Machine-learning estimates, not calculations

| Formula | Symmetry | System | Method | Result |
|---|---|---|---|---|
| quartz (SiO₂) | P3₂21 | C_O-I_O associate | surrogate HSE06 | binding energy of the complex (C_O⁻ + I_O⁺ -> (C_O–I_O)⁰, energy released on pairing) 2.45 eV |
| zinc-blende GaP | F-43m | Al on Ga's site next to interstitial Na | ML-estimated HSE06 | binding energy of the complex (n-type limit, EF = Ec, energy released on pairing) 0.01 eV |